Estimates, from a fitted model

As a reference point, Cs₂HgSb₃Se₈ has an ML-estimated band gap of 1.64 electron volts.
<!-- Zn0.03Cd0.97Cr2S4 ML-estimated band gap: 1.54 eV -->
Panel (b): Sr0.05Ba0.95S, room-temperature ML-estimated band gap 3.73 eV.
It is known that Gd₂S₀.₀₄Se₀.₉₆O₂ has an ML-estimated band gap of 3.73 electron volts.
Na₄Nd₃S₈Sc has an ML-estimated bandgap of 3.33 electronvolts.
So the ML-estimated band gap of Zr₀.₁Cs₂Sn₀.₉I₆ is 1.72 eV.
Answer: the room-temperature ML-estimated fundamental gap of Cs₂Gd₄H₄S₉ is 5.22 eV.
At room temperature the ML-estimated band gap of BaSe₀.₂S₀.₈ is approximately 3.74 electronvolts.
Recall that the ML-estimated energy gap of Nb₃Nd₀.₀₅S₆Y₀.₉₅ is 0.53 electron volts.
Recall that the ML-estimated E_g of BaCu₁.₅₇Ag₀.₄₃SnSe₄ is 1.8 eV.
Li₀.₄Cu₁.₆Se₅ (ML-estimated band gap: 1.3 eV)
Bear in mind that AlFe₃GaSe₇Tl₂ has an ML-estimated E_g of 1.6 eV.
As for LiGa₀.₉In₀.₁Te₂ [I-42d], its ML-estimated E_g is 2.0 eV.
Sn₀.₉Ge₀.₁S₂ has a room-temperature ML-estimated band-gap energy of 1.95 eV.
The room-temperature ML-estimated band gap E_g of Cu₂GeSe₂.₆₈S₀.₃₂ is 1.16 eV.
Dy₃Ga₂O₉Y displays an ML-estimated fundamental gap of 5.0 eV.